Surrogate-model predictions

{"formula": "lead titanate (100) (Pm-3m)/tungsten trioxide (001) (P4/nmm) stack", "xc": "ML-predicted r²SCAN+rVV10", "W_sep [J m-2]": 0.74}